Formula & Space group & Functional & Result \\
\hline
SnCu4P2 & Pmc21 & ML-r2SCAN meta-GGA & electronic density of states at the Fermi level N(E$_F$) 0.239 per eV per atom \\
MgSi$_4$B$_2$Pt$_{11}$ & R$\bar{3}$m & ML-r2SCAN meta-GGA & Pugh's ductility index (B/G) 3.17 \\
Sc$_5$HfAg$_6$ & Immm & ML-r2SCAN meta-GGA & volume 19.8 A^3/atom \\
La$_4$HgS$_3$O$_{16}$ & P$\bar{1}$ & ML-r2SCAN meta-GGA & highest polar longitudinal optical phonon frequency 1186 1/cm \\